Estimated by a model fitted to DFT

Q: What does ML-r2SCAN+rVV10 give for the hexagonal Zr5Ge3(10-10)/orthorhombic Bi2SiO5(100) interface (remark: this method failed a lab check: work of separation)?
A: The work of separation is 4.16 J/m².

Q: What does ML-r2SCAN+rVV10 give for the cubic FeNi3(100)/monoclinic SrAl4O7(110) interface (remark: this method failed a lab check: work of separation)?
A: The work of separation is 1.6 J/m².

Task: estimate the ML-r2SCAN+rVV10 result for a film of W(110) on Ta3N5(011) (remark: this method failed its lab check).
Answer: work of separation 2.56 J/m²

Task: estimate the ML-r2SCAN+rVV10 result for the tetragonal CuAu(001)/orthorhombic BaZnOS(001) interface (remark: this method failed a lab check: work of separation).
Answer: work of separation 1.13 J/m²

Task: estimate the ML-r2SCAN+rVV10 result for I4/mmm In(001) on P63/mcm Y5Si3(10-10).
Answer: work of separation 2.15 J/m²

Q: What does ML-r2SCAN+rVV10 give for the perovskite PrScO3(001)/cubic BP(110) interface?
A: The work of separation is 1.7 J/m².

Task: estimate the ML-r2SCAN+rVV10 result for the bcc Nb(100)/tetragonal Ca4As2O(001) interface (remark: this method failed a lab check: work of separation).
Answer: work of separation 1.42 J/m²

Q: What does ML-r2SCAN+rVV10 give for the orthorhombic SrZnO2(001)/orthorhombic BaSiO3(001) interface?
A: The work of separation is 1.33 J/m².

Q: What does ML-r2SCAN+rVV10 give for the cubic KCl(110)/tetragonal CuGaSe2(110) interface?
A: The work of separation is 0.34 J/m².

Task: estimate the ML-r2SCAN+rVV10 result for P63/mmc AuSn(10-11) on I-42m Cu2CdGeTe4(001) (remark: this method failed a lab check: work of separation).
Answer: work of separation 0.84 J/m²

Q: What does ML-r2SCAN+rVV10 give for the tetragonal NbAs(001)/TaN(11-20) (P-6m2) interface?
A: The work of separation is 4.11 J/m².

Task: estimate the ML-r2SCAN+rVV10 result for the orthorhombic Ag3Sn(100)/tetragonal PtS(110) interface (remark: this method failed a lab check: work of separation).
Answer: work of separation 1.59 J/m²

Task: estimate the ML-r2SCAN+rVV10 result for the hexagonal Mg(0001)/WC-type MoP(10-11) interface.
Answer: work of separation 2.55 J/m²

Q: What does ML-r2SCAN+rVV10 give for I4/mmm TiH2(101) on F-43m SiC(111)A (remark: this method failed a lab check: work of separation)?
A: The work of separation is 3.07 J/m².

Q: What does ML-r2SCAN+rVV10 give for I-4 ZnGa2Se4(100) on P21/m PbTi3O7(100)?
A: The work of separation is 0.24 J/m².

Task: estimate the ML-r2SCAN+rVV10 result for P6/mmm VB2(10-12) on F-43m Li2AgSb(100) (remark: this method failed a lab check: work of separation).
Answer: work of separation 2.26 J/m²